{"formula": "Ni(001) deposited on antifluorite-structured Li2O(111)", "xc": "ML-r2SCAN+rVV10", "remark": "this method failed a lab check", "separation work [J m⁻²]": 0.92}
{"formula": "Ti12Re3Ni4Os", "sg": "I-43m, cubic", "xc": "ML-GGA-PBEsol", "elastic shear modulus [GPa]": 64}
{"formula": "BaAcNbSe4", "sg": "P2/m, monoclinic", "xc": "ML-r²SCAN", "bare plasma frequency ω_pl [eV]": 1.54}
{"formula": "CoAl(110) deposited on wolframite-structured MgWO4(−111)", "xc": "ML-r2SCAN+rVV10 with HSE06 band edges", "φ_Bn [eV]": 0.79}